Values estimated by a neural network for real and hypothetical materials.

compound  space group  case  theory  remark  result
Co2OF3  Imma  at 300 K  ML-DFT (r2SCAN)  -  phonon thermal conductivity of the isotopically pure crystal 10 W/mK
Ga9SbTe9P2  I4/m, no. 87  temperature: 300  ML-r2SCAN+rVV10  -  average lattice thermal conductivity κL at 300 K without isotope scattering (Boltzmann transport equation, r2SCAN) 3 W/mK
Ba3Lu2MoO9  C2/m, no. 12  -  ML-r2SCAN+U and HSE06  -  ion-clamped dielectric constant 4.4
HfPd2Bi  P42/n  (100) surface  ML-DFT (r2SCAN)  -  work function φ 4.3 eV
SrThZn2Ge2N2  P4mm, no. 99  -  ML-DFT-PBEsol  -  bulk modulus B0 90 GPa
NaCr2(OH)6Br  P63/mcm  -  ML-r2SCAN and r2SCAN+rVV10  -  static relative permittivity 7
Pd3Hg5Te  P-4m2, no. 115  -  ML-r2SCAN+rVV10, quasi-harmonic to first order  -  mean linear thermal expansion coefficient at 300 K from r2SCAN 14 ppm/K
W8TcSi  Pmma, no. 51  -  ML-DFT (r2SCAN)  -  bulk modulus B0 311 GPa
Ta3CO2  P-62m, no. 189  -  ML-DFT (r2SCAN)  -  shear modulus G 153 GPa
Ca2Ni(CO3)3  Cc, no. 9  -  ML-DFT (r2SCAN)  -  r2SCAN high-frequency relative permittivity 2.9
crystalline Ir3Zr–a-HfO2 interface  -  -  ML-DFT (r2SCAN)  a learned potential made the glass; this method failed a lab check  effective metal work function 4.4 eV
MnMgO3  Ibca, no. 73  -  ML-r2SCAN+U  -  electron band mass 1.7 m_0
P21/c MoO2(100) on Pnma Sb2Se3(100)  -  -  ML-r2SCAN+rVV10 with HSE06 band edges  this method failed a lab check  n-type barrier height 0.2 eV
Mg5Sc2Mn3Tc20  P63mc  -  ML-DFT (r2SCAN)  -  predicted energy gap 0.0 eV
Er2V21Cr3Sn12  P42/mcm, no. 132  -  ML-hybrid DFT (HSE06)  4f levels left out  predicted energy gap 0.0 eV
Fm-3m Al(110) on Fm-3m NiSi2(110)  -  -  ML-r2SCAN+rVV10  this method failed a lab check  work of separation 2.0 J/m²
Hf5Si4  Pnma  (001) surface  ML-DFT (r2SCAN)  -  H adsorption energy (r2SCAN) -1.2 eV
KYO2  R-3m, no. 166  nitrogen substituting for oxygen, in the growth regime where the defect forms most readily  ML-r2SCAN with HSE06 band edges  further charges may be stable  formation energy with the Fermi level at midgap 1.8 eV
CaCu2Al3  P6/mmm, no. 191  -  ML-DFT (r2SCAN)  -  predicted energy gap 0.0 eV
Na2SnSe3  Cmc21  -  ML-r2SCAN+rVV10  -  shear modulus G 7 GPa
tin telluride (110) with a hafnium monosilicide (110) overlayer  -  -  ML-r2SCAN+rVV10 with HSE06 band edges  this method failed a lab check  n-type barrier height 0.3 eV
Cs9LaO4  I4/mcm, no. 140  -  ML-hybrid DFT (HSE06)  -  predicted energy gap 0.0 eV
CuIn2Si2N5  C2, no. 5  copper-on-nitrogen antisite defect, in the growth regime where the defect forms most readily  ML-r2SCAN with HSE06 band edges  further charges may be stable  formation energy with the Fermi level at midgap 3.1 eV
Mg2InGa3(101) surface  C2/c, no. 15  -  ML-DFT (r2SCAN)  -  surface energy 0.6 J/m²
AgIn31P31I  R3m, no. 160  -  ML-hybrid DFT (HSE06)  -  predicted energy gap 1.1 eV
LuSr(11-20) surface  R-3m, no. 166  -  ML-DFT (r2SCAN)  -  work function φ 2.8 eV
Sr2Bi2O7  Imma, no. 74  V_Sr migration, ion charge: 2, path: the easiest  ML-r2SCAN on a learned potential's paths  -  migration barrier Em 1.7 eV
B4As3P  I-42m, no. 121  hydrogen in an interstitial position  an ML model of the study of a defect (r2SCAN, against HSE06's band edges)  further charges may be stable  ΔEf of the defect at midgap under optimal growth conditions for its formation 3.1 eV
monolayer bismuth oxybromide on a niobium carbide (100) electrode  -  -  ML-r2SCAN+rVV10  -  unrelaxed work of adhesion 0.5 J/m²
SrNiAlGa  R3m, no. 160  -  ML-DFT (r2SCAN)  -  plasma frequency ωp 4.7 eV
Ti4O  R-3  (11-26) surface  ML-RPBE  -  DFT-RPBE adsorption energy E_ads of H -1.2 eV
Y2Fe3Hf(02-21) surface  R-3m, no. 166  -  ML-DFT (r2SCAN)  -  work function φ 3.3 eV